Surrogate-model predictions (not calculations).

When the interface of InxAl1−xSb (x = 0.6875) with In0.75Al0.25As0.125Sb0.875 on a (001) GaSb substrate is calculated with ML-HSE06 with spin–orbit coupling (remark: this method failed a lab check), the band offset VBM(In0.6875Al0.3125Sb) − VBM(In0.75Al0.25As0.125Sb0.875) is 0.05 eV. We ran ML-HSE06 with spin–orbit coupling on the interface of AlxGa1−xAs (x = 0.9375) with InxGa1−xAs (x = 0.375) on a (110) Ge substrate (remark: this method failed a lab check) and found that its band offset VBM(Al0.9375Ga0.0625As) − VBM(In0.375Ga0.625As) is -0.72 eV. When the interface of Zn0.375Cd0.375Mg0.25Se with In0.4375Al0.4375Ga0.125As on a (110) GaSb substrate is calculated with ML-HSE06 with spin–orbit coupling (remark: this method failed a lab check), the band offset VBM(Zn0.375Cd0.375Mg0.25Se) − VBM(In0.4375Al0.4375Ga0.125As) is -0.92 eV. When the interface of InxAl1−xN (x = 0.0625) with AlxGa1−xN (x = 0.125) on a (10−10) GaN substrate is calculated with ML-HSE06 with spin–orbit coupling (remark: this method failed a lab check), the band offset VBM(In0.0625Al0.9375N) − VBM(Al0.125Ga0.875N) is -0.46 eV.